Estimates, from a fitted model

# ML-estimated refractive index; ML-estimated Debye temperature [kelvin]; ML-estimated Young's modulus [GPa]
Mn$_3$Ga$_2$O$_6$ = 1.98 496 159
AsCl$_{2.94}$F$_{0.06}$ = 1.81 148 12.4
Ag2SnF6 = 1.52 197 30.6
Sr$_2$ScGaTe$_5$ = 2.88 188 43.7
InReClO$_3$ = 2.15 242 72
tetragonal YbNO$_4$ (I4$_1$/amd) = 1.73 346 86
MnLa$_2$GeK$_2$O$_6$ = 1.95 334 89
EuCu$_3$O$_4$ = 2.62 328 116
SrCl2O6 = 1.56 269 32.1
C2/c Zn4H2W6Se2O23 = 2.05 288 73
KBaP = 2.83 205 34.4
K2MgF4H4O2 = 1.39 407 50
GdHo$_{0.6}$Sc$_{0.4}$O$_3$ = 2.04 433 200
AgAlLi$_2$CO$_5$ = 1.71 444 88
KGdO$_2$ = 1.85 375 121
Co2H2S3O12 = 1.63 426 72
NbCa$_2$TmO$_6$ = 2.05 497 201
Cs$_2$Cd$_5$As$_4$ = 3.49 182 44.2
NH$_4$CuCl$_3$ = 1.77 250 24.2
Cs2MoO6H4 = 1.62 187 19.9
Zn(NLi$_3$)$_2$Br$_2$ = 1.99 395 78
NaVWO6 = 2.07 354 83
SrBr$_2$O$_7$K$_2$ = 1.61 268 39.3
CsZnF$_3$ = 1.51 272 58